Source of all values: a machine-learned model estimating the named method's output, not calculations or measurements. Some random noise has been added.

Using surrogate HSE06 hybrid DFT, we find that the pairing energy (positive means attraction) for neutral pair from neutral constituents for N on a lattice site complexed with B at an interstitial site in α-Ge is 4.2 eV.
Note on the Hf_i–Ta_i center in germanium: binding energy (energy cost of separating the pair) for neutral pair from neutral constituents with surrogate HSE06 hybrid DFT is 2.1 eV.
In surrogate HSE06 hybrid DFT, the pair binding energy (> 0 is attractive) for neutral pair from neutral constituents associated with a vacancy–silicon defect pair (V_B–Si_B) in cubic AsB (F4̄3m, cubic) is 1.3 eV.
For NiAl(110) on fluorite-type CoSi2(111) with an amount of O equivalent to 0.81 ML between them (remark: this method has passed no lab check, and failed one on pairs that react), the relaxed work of separation (impurity left on the energetically preferred surface) at the surrogate r2SCAN+rVV10 level of theory is 1.4 J/m^2.
Checked the surrogate HSE06 hybrid DFT total binding energy (energy released on assembling the neutral cluster from isolated neutral defects) for a vacancy whose nearest neighbours include one S and one Zn in diamond cubic Si (Fd-3m) and got 4.7 eV.
For reference, the surrogate HSE06 hybrid DFT binding energy (positive if they attract) (between neutral defects) for a barium dopant on a cadmium site paired with an antimony dopant on a cadmium site in zincblende cadmium telluride (F4̄3m, no. 216) is about 0.77 eV.
If surrogate r2SCAN meta-GGA is used for the Ta_i defect at the boundary between Si(110) and a film of VNi3 (remark: an idealized interface), the resulting interface segregation energy (lowest-energy interface site minus semiconductor bulk site) is -2.97 eV.
Estimated neutral-state binding energy for a pair of adjacent defects in single-layer WSe2 comprising one vanadium atom adsorbed on the sheet and Li occupying one W site (surrogate HSE06 hybrid DFT): about 3.30 eV.
Q: What is the surrogate HSE06 hybrid DFT total complex binding energy (summed formation energies of the neutral constituents minus that of the neutral cluster) for a vacancy whose nearest neighbours include two Se and one Be in germanium? A: 5.1 eV.
With the surrogate r2SCAN meta-GGA functional, the interfacial dopant segregation energy for a-Y2O3 on Si(001) with one Mn atom in an interstitial position at the interface (remark: an idealized interface; a learned potential made the glass) works out to about -0.1 eV.
Our surrogate HSE06 hybrid DFT estimate of the complex binding energy (energy released on pairing) for neutral pair from neutral constituents for a nearest-neighbor P_Zn–Sr_Zn pair in cubic SZn is about 0.84 eV.
In the surrogate r2SCAN meta-GGA description of the Li interstitial at the interface of Tl on SiGe(110) (remark: an idealized interface), the bulk-to-interface transfer energy (dopant energy at the best interface site minus that in the semiconductor) is -0.82 eV.
The surrogate HSE06 hybrid DFT data give the binding energy (energy cost of separating the pair) for neutral pair from neutral constituents for B on Ge's site next to Ni on Ge's site in diamond-cubic Ge (Fd-3m) as about -0.2 eV.
For bixbyite-type Sc2O3(110) covered first with 3.7 atoms of F per square nanometre and then with Ag(001) (remark: not checked against measurements), surrogate r2SCAN meta-GGA gives the relaxed film-substrate work of separation as 0.9 J/m^2.
